{"formula": "AlSiBOxNy glass (Al:Si:B = 68:21:11, O:N = 49:51)", "xc": "ML-DFT (r2SCAN)", "remark": "a learned potential made the glass", "ε(0)": 8.7}
{"formula": "Mg0.54Nb0.46O1.69 glass", "xc": "ML-DFT (r2SCAN)", "remark": "a learned potential made the glass", "ε(0)": 17.3}
{"formula": "amorphous Ca89La11 oxide", "xc": "ML-DFT (r2SCAN)", "remark": "a learned potential made the glass", "ε(0)": 15.1}
{"formula": "Nb0.41Al0.37Ta0.19Pb0.03O2.085 glass", "xc": "ML-DFT (r2SCAN)", "remark": "a learned potential made the glass", "ε(0)": 15.1}
{"formula": "Bi0.61Ba0.39O1.305 glass", "xc": "ML-DFT (r2SCAN)", "remark": "a learned potential made the glass", "ε(0)": 17.0}
{"formula": "amorphous Si90B10 oxynitride with 50% N", "xc": "ML-DFT (r2SCAN)", "remark": "a learned potential made the glass", "ε(0)": 5.88}
{"formula": "SiSrOxNy glass (Si:Sr = 71:29, O:N = 47:53)", "xc": "ML-DFT (r2SCAN)", "remark": "a learned potential made the glass", "ε(0)": 9.5}
{"formula": "Hf0.78Pb0.14Si0.05La0.03O1.845 glass", "xc": "ML-DFT (r2SCAN)", "remark": "a learned potential made the glass", "ε(0)": 19.1}